Output of a DFT surrogate for real and hypothetical materials

When a BePd/AlN (0001) Schottky junction is calculated with ML-r2SCAN, the energy per unit interface area is 1.71 J m-2.
We ran ML-r2SCAN on a Rh$_{2}$Sn/Ge (111) Schottky junction and found that its energy per unit interface area is 0.06 J m-2.
When a NbGe$_{2}$/CdS (0001) Schottky junction is calculated with ML-r2SCAN, the energy per unit interface area is 0.94 J m-2.
We ran ML-r2SCAN on a HfAl$_{3}$/diamond (111) Schottky junction and found that its energy per unit interface area is 3.05 J m-2.